ML-HSE06 predicts that Ca2 Lu1 Nb1 O6 (C2/m, No. 12) has a predicted band gap with SOC of 4.7 eV. ML-r2SCAN predicts that Pt$_{2}$Fe$_{2}$Zn$_{16}$ZrBa (No. 71) has a (ρλ)_max (worst transport axis) of 37 ×10⁻¹⁶ Ω m². ML-r²SCAN with HSE06's shift predicts that amorphous As85In9Zn6 oxide (remark: a learned potential made the glass; this method failed a lab check) has a RI at 633 nm of 1.80. ML-r2SCAN predicts that CuPdYCa (No. 38) has an Im(ε) at 633 nm of 12. ML-r2SCAN gives Ti5Mn (C2/m) an energy of cohesion of 4.4 eV atom⁻¹. ML-r2SCAN gives Ca$_{3}$Ga$_{2}$Ge$_{2}$Au$_{4}$ (No. 12) a minimum unscreened plasma energy over polarizations of 3.2 eV. ML-r²SCAN+rVV10 predicts that Bi4 Cl2 Ir1 (C2/m, No. 12) has a resistivity–mean free path product (ρλ) of 200 ×10⁻¹⁶ Ω m². ML-r2SCAN predicts that In$_{3}$Ir$_{2}$Sc$_{2}$Y (No. 38) has an ε$_{2}$ at 0.5 eV excluding the intraband (Drude) term of 77.